Formula & Space group & Case & Functional & Remark & Result \\
\hline
Nb$_{3}$Rh on a Si (001) substrate, with C segregation & - & - & ML-r2SCAN with HSE06 band edges & this method failed a lab check & Schottky barrier to the conduction band 0.44 eV \\
orthorhombic Ag$_{3}$PS$_{4}$ (010)/tetragonal AgLaOS (102) heterojunction & - & - & ML-r2SCAN+rVV10 with HSE06 band edges & - & E$_{v}$(film) - E$_{v}$(substrate) -0.31 eV \\
rhombohedral BiFeO$_{3}$ (11$\bar{2}$0)/trigonal BaMg$_{2}$P$_{2}$ (0001) interface & - & - & ML-r2SCAN+rVV10 & this method failed a lab check & W$_{sep}$ 1.43 J/m^2 \\
Zn2InCo3Rh14 & Pmmm & - & ML-r²SCAN & - & bare plasma frequency ω$_{pl}$ 3.78 eV \\
BaHgS$_{2}$ & C2/m, #12 & vacancy on the S sublattice & ML-DD-RSH-CAM & further charges may be stable & (0/1−) thermodynamic transition level above the valence band edge 3.28 eV \\
Cu$_{3}$VS$_{4}$ & Pban, #50 & - & ML-HSE06 & - & optical dielectric constant 6.68 \\
AcF$_{3}$ & Pm$\bar{3}$m, #221 & - & ML-r²SCAN & - & hole effective mass m$_{p}$* 2.56 m₀ \\
Rb$_{2}$GeSi$_{3}$O$_{9}$ & P6$_{3}$mc, #186 & Si_Ge + Ge_Si antisite pair, charge: 0 & ML-r²SCAN & - & energy cost of swapping two nearby atoms 0.78 eV \\